Estimated by a model fitted to DFT

NiSb(10-11)/ThSe(100) was studied in estimated r²SCAN+rVV10, where its work of separation equals 2 J/m². β-Co(100)/YB6(110) was studied in estimated r²SCAN+rVV10, where its work of separation equals 3.3 J/m². Within estimated r²SCAN+rVV10, Ti2AlN(0001)/TlBiTe2(0001) (remark: this method failed a lab check: work of separation) is found to have a work of separation of 1.4 J/m². Au(111)/Ta2Ni(211) was studied in estimated r²SCAN+rVV10, where its work of separation equals 4.2 J/m². Within estimated r²SCAN+rVV10, CoSn2(110)/ZrAl3(101) is found to have a work of separation of 2.4 J/m². Pd7Se4(100)/NiGe(101) was studied in estimated r²SCAN+rVV10, where its work of separation equals 2.5 J/m². Within estimated r²SCAN+rVV10, Na2HgO2(001)/BaS3(001) is found to have a work of separation of 0.2 J/m². Within estimated r²SCAN+rVV10, Pm-3m TbMg(110) on R-3m PdCoO2(0001) is found to have a work of separation of 5.6 J/m². As(0001)/GaAsO4(0001) was studied in estimated r²SCAN+rVV10 (remark: this method failed a lab check: work of separation), where its work of separation equals 0.5 J/m². Within estimated r²SCAN+rVV10, Pm-3m BaZrO3(100) on I-42d MgSiAs2(101) is found to have a work of separation of 1 J/m². Sr3SnO(100)/B6O(01-12) was studied in estimated r²SCAN+rVV10 (remark: this method failed a lab check: work of separation), where its work of separation equals 2.4 J/m². Ir(100)/NaLuS2(10-14) was studied in estimated r²SCAN+rVV10 (remark: this method failed a lab check: work of separation), where its work of separation equals 1.8 J/m². SrTl(111)/β-Co(111) was studied in estimated r²SCAN+rVV10, where its work of separation equals 2.2 J/m². Within estimated r²SCAN+rVV10, Cu(100)/TaN(11-20) (P-62m) is found to have a work of separation of 2.3 J/m². YH2(110)/PbSb2O6(10-11) was studied in estimated r²SCAN+rVV10 (remark: this method failed a lab check: work of separation), where its work of separation equals 2.6 J/m². Ni3Si(110)/Ca3GeO(121) was studied in estimated r²SCAN+rVV10 (remark: this method failed a lab check: work of separation), where its work of separation equals 2.6 J/m². Within estimated r²SCAN+rVV10, Fd-3m LiGa(100) on I-4 ZnIn2Te4(001) (remark: this method failed a lab check: work of separation) is found to have a work of separation of 1.2 J/m². ZrH2(101)/Al(100) was studied in estimated r²SCAN+rVV10, where its work of separation equals 2.2 J/m². Cu(001) on WO3(−101) (monoclinic tungsten trioxide structure) was studied in estimated r²SCAN+rVV10 (remark: this method failed a lab check: a work of adhesion's change between two substrates), where its work of separation equals 0.9 J/m². PtSb(10-10)/YGe(001) was studied in estimated r²SCAN+rVV10, where its work of separation equals 1.8 J/m². I4/mmm MoSi2(001) on F-43m AlP(111)B was studied in estimated r²SCAN+rVV10 (remark: this method failed a lab check: work of separation), where its work of separation equals 1.5 J/m². Pd(111)/FePd(001) was studied in estimated r²SCAN+rVV10, where its work of separation equals 4.5 J/m². Within estimated r²SCAN+rVV10, Pm-3m ScPd3(100) on Fm-3m LaS(100) is found to have a work of separation of 2.4 J/m². Cu(001)/In2O3(0001) (corundum structure) was studied in estimated r²SCAN+rVV10 (remark: this method failed a lab check: a work of adhesion's change between two substrates), where its work of separation equals 1.4 J/m². Within estimated r²SCAN+rVV10, ZrPtGe(100)/V3B4(001) is found to have a work of separation of 4.1 J/m². Within estimated r²SCAN+rVV10, Pm-3m MgPd(110) on Pnma LaFeO3(100) (remark: this method failed a lab check: work of separation) is found to have a work of separation of 1.7 J/m². Within estimated r²SCAN+rVV10, YB2(11-20)/TlI(001) (remark: this method failed a lab check: work of separation) is found to have a work of separation of 1 J/m². Within estimated r²SCAN+rVV10, CrSb(0001)/NbB(111) is found to have a work of separation of 3.1 J/m². Au(100)/YSe(100) was studied in estimated r²SCAN+rVV10, where its work of separation equals 2.3 J/m². Within estimated r²SCAN+rVV10, Mo2C(101)/Zr(10-11) is found to have a work of separation of 4.7 J/m². Within estimated r²SCAN+rVV10, Fm-3m ThN(100) on P63/mmc Sr(0001) is found to have a work of separation of 1 J/m². hexagonal Co(0001)/ErMg(100) was studied in estimated r²SCAN+rVV10, where its work of separation equals 3.3 J/m².